Output of a DFT surrogate for known or invented materials

When the InxGa1−xSb (x = 0.0625)/GaAs1−xSbx (x = 0.9375) interface on InP(110) is calculated with ML-HSE06 + spin-orbit coupling (remark: this method failed a lab check), the hole barrier from the first layer into the second is 0.09 eV.
When the Al0.5625Ga0.4375As0.9375Sb0.0625/InSb interface on In0.75Al0.25As(001) is calculated with ML-HSE06 + spin-orbit coupling (remark: this method failed a lab check), the hole barrier from the first layer into the second is -1.02 eV.
When the Si1−xGex (x = 0.21875)/ZnSe interface on Ge(110) is calculated with ML-HSE06 + spin-orbit coupling (remark: this method failed a lab check), the hole barrier from the first layer into the second is 1.04 eV.
When the AlP1−xSbx (x = 0.9375)/In0.4375Al0.5625As0.5Sb0.5 interface on GaSb(001) is calculated with ML-HSE06 + spin-orbit coupling (remark: this method failed a lab check), the hole barrier from the first layer into the second is 0.05 eV.
When InP/In0.125Al0.25Ga0.625As0.0625P0.0625Sb0.875 on AlP(001) is calculated with ML-HSE06 + spin-orbit coupling (remark: this method failed a lab check), the hole barrier from the first layer into the second is -1.28 eV.
When the ZnxCd1−xS (x = 0.625)/Cd0.875Mg0.125S0.5Se0.5 interface on Zn0.625Cd0.375S(001) is calculated with ML-HSE06 + spin-orbit coupling (remark: this method failed a lab check), the hole barrier from the first layer into the second is -0.45 eV.
We ran ML-HSE06 + spin-orbit coupling on the InP/InxGa1−xP (x = 0.5625) interface on GaAs(001) (remark: this method failed a lab check) and found that its hole barrier from the first layer into the second is 0.16 eV.
We ran ML-HSE06 + spin-orbit coupling on the Si1−xGex (x = 0.78125)/Si1−xGex (x = 0.71875) interface on Si0.5Ge0.5(110) (remark: this method failed a lab check) and found that its hole barrier from the first layer into the second is 0.06 eV.
When Al0.0625Ga0.9375As0.4375Sb0.5625/In0.5Al0.5As on InP(001) is calculated with ML-HSE06 + spin-orbit coupling (remark: this method failed a lab check), the hole barrier from the first layer into the second is 0.71 eV.
We ran ML-HSE06 + spin-orbit coupling on the InxAl1−xP (x = 0.8125)/Si0.4375Ge0.4375Sn0.125 interface on Ge(110) (remark: this method failed a lab check) and found that its hole barrier from the first layer into the second is -0.82 eV.
When the Ge/In0.4375Ga0.5625As0.125P0.875 interface on AlP(001) is calculated with ML-HSE06 + spin-orbit coupling (remark: this method failed a lab check), the hole barrier from the first layer into the second is 1.00 eV.
When the Si1−xGex (x = 0.5625)/Si1−xGex (x = 0.125) interface on Si0.75Ge0.25(001) is calculated with ML-HSE06 + spin-orbit coupling (remark: this method failed a lab check), the hole barrier from the first layer into the second is 0.40 eV.
When In0.3125Al0.6875N/In0.25Al0.75N on GaN(0001) is calculated with ML-HSE06 + spin-orbit coupling (remark: this method failed a lab check), the hole barrier from the first layer into the second is 0.14 eV.
When the GaAs/AlxGa1−xP (x = 0.375) interface on GaAs(001) is calculated with ML-HSE06 + spin-orbit coupling (remark: this method failed a lab check), the hole barrier from the first layer into the second is 0.52 eV.
When the GaAs1−xSbx (x = 0.25)/InxGa1−xP (x = 0.8125) interface on InP(001) is calculated with ML-HSE06 + spin-orbit coupling (remark: this method failed a lab check), the hole barrier from the first layer into the second is 0.67 eV.
We ran ML-HSE06 + spin-orbit coupling on the Si1−xGex (x = 0.34375)/InxGa1−xP (x = 0.375) interface on Si0.875Ge0.125(001) (remark: this method failed a lab check) and found that its hole barrier from the first layer into the second is 0.30 eV.